Note: every value here is a machine-learned estimate of the named method's result; none was calculated or measured. Some random noise has been added.

Surrogate r2SCAN best-site segregation energy for one Ti atom in an interstitial position at the interface between Os and Si(110) (remark: an idealized interface): about -1.6 eV.
[surrogate r2SCAN] The dopant segregation energy (best interface site relative to the semiconductor interior, negative if the interface is preferred) for In (body-centred tetragonal) on Si(110) with substitutional P on the Si site at the interface (remark: an idealized interface) is -0.7 eV.
The surrogate r2SCAN data give the segregation energy (final minus initial energy as the dopant leaves the semiconductor interior for the best interface site) for an extra C atom between lattice sites at the interface of Cr on Si(111) (remark: an idealized interface) as -2.4 eV.
Next is the Al/Si(111) interface with the Au_i defect (remark: an idealized interface), where surrogate r2SCAN puts the interface segregation energy (lowest-energy interface site minus semiconductor bulk site) at -3.6 eV.
Entry for a single vanadium interstitial placed at the amorphous Tb2O3-on-Si(001) interface (remark: an idealized interface; a learned potential made the glass): surrogate r2SCAN interfacial dopant segregation energy = -3.3 eV.
For the dopant segregation energy (best interface site relative to the semiconductor interior, negative if the interface is preferred) of one Ru atom in an interstitial position located at the Si(111)/TiB2 boundary (remark: an idealized interface), surrogate r2SCAN yields -2.2 eV.
For a single Hf interstitial located at the Si(001)/amorphous Al0.6Ti0.4O1.7 boundary (remark: an idealized interface; a learned potential made the glass), the solute segregation energy (energy with the dopant at its preferred interface site less that with it in the semiconductor) at the surrogate r2SCAN level of theory is -2.4 eV.
Density functional theory with surrogate r2SCAN puts the interfacial segregation energy (energy at the preferred interface site, taking the semiconductor interior as zero) for the F_i defect sitting between the C49-TiSi2 film and the SiGe(001) surface (remark: an idealized interface) at -0.8 eV.
Note on Be substituting for Si at the interface of Nb3Rh on SiGe(110) (remark: an idealized interface): energy of segregation (dopant at the optimal interface site minus dopant in the semiconductor) with surrogate r2SCAN is about -1.2 eV.
Question: For Zn at an interstitial site at an interface site in the Ta2Si/Si(001) stack (remark: an idealized interface), what is the segregation energy in surrogate r2SCAN? Answer: about -2.0 eV.
If surrogate r2SCAN is used for Ga substituting for Si at the boundary between Si(111) and a film of Zr5Ge3 (remark: an idealized interface), the resulting energy of segregation (dopant at the optimal interface site minus dopant in the semiconductor) is -0.56 eV.
As for an interface between Ni and SiGe(110) containing one S atom in an interstitial position (remark: an idealized interface), the interfacial segregation energy (energy at the preferred interface site, taking the semiconductor interior as zero) with surrogate r2SCAN comes out at -3.3 eV.
The predicted solute segregation energy (energy with the dopant at its preferred interface site less that with it in the semiconductor) for substitutional As sitting between the Au film and the SiGe(001) surface (remark: an idealized interface), using surrogate r2SCAN, is -0.80 eV.
Applied to an interstitial C atom sitting between the Ni3Ge film and the Ge(110) surface (remark: an idealized interface), surrogate r2SCAN gives the energy of segregation (dopant at the optimal interface site minus dopant in the semiconductor) as -2.0 eV.
Using surrogate r2SCAN, we find that the segregation energy (minimum dopant energy over interface sites minus its energy within the semiconductor) for the Al_Ge substitutional defect at the junction of Sc5Si3 and Ge(001) (remark: an idealized interface) is -1.14 eV.
Surrogate r2SCAN puts the interfacial segregation energy (energy at the preferred interface site, taking the semiconductor interior as zero) for Te occupying one Si site at the Mg/Si(111) interface (remark: an idealized interface) at -1.5 eV.
Estimated solute segregation energy (energy with the dopant at its preferred interface site less that with it in the semiconductor) for Cu at an interstitial site in the interfacial region of V3Ir (relaxed from COD 1523683)/Si(001) (remark: an idealized interface) (surrogate r2SCAN): -1.7 eV.
